These calculated values have been blurred a little, so none is exact

| crystal | case | theory | binding energy in the neutral charge state [eV] |
|---|---|---|---|
| cubic BAs | first-neighbour pair formed by Si at a site normally held by B and a single Si atom replacing B | approximate HSE06 | 0.3 |